Formula  Space group  Case  Functional  Remark  Ionization potential [eV]
NpCoF6  C2/m, #12  (001) facet, from the bulk band edges  ML-HSE06 hybrid DFT  -  8.0
Mn3(LaO3)2  Pnnm  (100) surface, from the bulk band edges  ML-r2SCAN+U  -  3.8
HgSbSO2F6  P21/c, #14  (10-1) facet, from the bulk band edges  ML-r2SCAN meta-GGA  -  8.5
LaSb (lanthanum antimonide)  P63mc, #186  (10-10) facet, from the bulk band edges  ML-HSE06 hybrid DFT  -  4.1
Y2CO  R-3m, #166  (10-11) facet, from the bulk band edges  ML-r2SCAN meta-GGA  -  2.9
Sr2Pb2Te5  Pna21  (010) surface, from the bulk band edges  ML-HSE06 hybrid DFT  -  4.8
RaCO3 (radium carbonate)  R-3c, #167  (10-14) facet, from the bulk band edges  ML-r2SCAN meta-GGA  -  5.4
VSnAgO5  C2/c, #15  (11-2) facet, from the bulk band edges  ML-HSE06 hybrid DFT  -  7.8
Y2WO6 (yttrium oxytungstate)  P212121, #19  (011) facet, from the bulk band edges  ML-r2SCAN meta-GGA  -  7.0
HgMg2S3  Cc, #9  (110) facet, from the bulk band edges  ML-r2SCAN+rVV10  -  6.5
Rb2LaUTe4  P2/m  (011) surface, from the bulk band edges  ML-HSE06 hybrid DFT  -  3.6
ordered Mg0.5Zn0.5S0.5Se0.5  R3m, #160  (0001) facet, from the bulk band edges  ML-r2SCAN+rVV10  -  6.5
MnLuGe2I9  P-31m, #162  (20-21) facet, from the bulk band edges  ML-r2SCAN+rVV10  -  6.2
ZnSmRbTe3  Cmcm, #63  (011) facet, from the bulk band edges  ML-HSE06 hybrid DFT  4f levels left out  5.3
NP2  P21/c, #14  (010) facet, from the bulk band edges  ML-HSE06 hybrid DFT  -  5.6
Ce6Si3Se5S10  P63/mmc, #194  (10-12) facet, from the bulk band edges  ML-HSE06 hybrid DFT  -  5.9
GaK3Se3  P21/c, #14  (102) facet, from the bulk band edges  ML-r2SCAN+rVV10  -  4.1
Zr3H6CN2O2  Pc, #7  (100) facet, from the bulk band edges  ML-r2SCAN+U  -  4.6
Bi6TeO12  R-3, #148  (11-20) facet, from the bulk band edges  ML-HSE06 hybrid DFT  -  5.5
LuIn3O6  R-3  (21-34) surface, from the bulk band edges  ML-r2SCAN meta-GGA  -  6.1
AuScS3  Pnma, #62  (001) facet, from the bulk band edges  ML-HSE06 hybrid DFT  -  6.5
Sn2TiO6  P-421m, #113  (101) facet, from the bulk band edges  ML-HSE06 hybrid DFT  -  8.5
Ag5AcBa2O6  C2/m, #12  (10-1) facet, from the bulk band edges  ML-r2SCAN meta-GGA  -  4.3
Mg2As2O7 (magnesium pyroarsenate)  C2/m, #12  (010) facet, from the bulk band edges  ML-HSE06 hybrid DFT  -  8.4
FeNa5F8  Cmmm, #65  (001) facet, from the bulk band edges  ML-HSE06 hybrid DFT  -  7.8
SrY2Ta2N6  I4/mmm  (102) surface, from the bulk band edges  ML-HSE06 hybrid DFT  -  3.7
LiI  P63mc  (21-30) surface, from the bulk band edges  ML-HSE06 hybrid DFT  -  7.3
GaZnBaF7  P21/c, #14  (010) facet, from the bulk band edges  ML-r2SCAN meta-GGA  -  8.6
K4Ge9O20  I41/a, #88  (103) facet, from the bulk band edges  ML-HSE06 hybrid DFT  -  7.3
BaMnSi2O7  P-1  (010) surface, from the bulk band edges  ML-HSE06 hybrid DFT  -  7.2
GaIn2Sb3  I-4m2, #119  (116) facet, from the bulk band edges  ML-r2SCAN+rVV10  -  4.6
Cu2SrTe2O  P-1, #2  (010) facet, from the bulk band edges  ML-r2SCAN meta-GGA  -  4.7